Machine-learning estimates, not calculations

* monoclinic HfO2, nearest-neighbor pair of Cu substituting for Hf and Ba substituting for Hf: ML-estimated HSE06 fixed-charge binding energy (q = -1) 1.96 eV
* zinc-blende SiC, one Au atom in place of a host Si atom directly beside a single O atom replacing C: estimated HSE06 binding energy of the pair in charge state +1 2.4 eV
* α-Al2O3, C at an O site next to an extra, interstitial Cu atom: ML-estimated HSE06 stabilization energy of the pair in C_O(+4) + Cu_i(+2) → C_O–Cu_i(+6) -2.28 eV
* crystalline InGaZnO4, with Ga and Zn ordered in rows, complex of Na at an In site and a H interstitial: surrogate HSE06 binding energy (positive if they attract) (Na_In(-2) + H_i(+1) → Na_In–H_i(-1)) 1.36 eV
* c-In2O3, sodium on the indium site next to a sulfur atom occupying an oxygen site: ML-predicted HSE06 binding energy of the complex formed via Na_In(0) + S_O(+2) → Na_In–S_O(+2) 4.12 eV